# Approximate values from a learned model for real and hypothetical materials

formula	space group	method	result
Na₃PSb₂Se₆	P-1, no. 2	ML-DFT (r2SCAN)	ε∞ 6.83
C₁₂H₂₃NO₄	Cc, no. 9	ML-DFT (r2SCAN)	electronic dielectric permittivity εel (r2SCAN meta-GGA) 2.31
NNbO₅Ti₂	P2₁/c, no. 14	ML-B3LYP	ε∞ 6.72
Mg3Fe5Au12N4O37	Pbam	ML-HSE06, on the structure from r2SCAN+U	ε∞ 5.44